# Properties predicted by machine learning for real and hypothetical materials

crystal	method	remark	effective work function [eV]
crystalline NbZrC2 on amorphous HfO2	ML-r²SCAN	a learned potential made the glass; this method failed a lab check	4.05
largely disordered La3Pt on amorphous HfO2	ML-r²SCAN	a learned potential made the glass; this method failed a lab check	3.32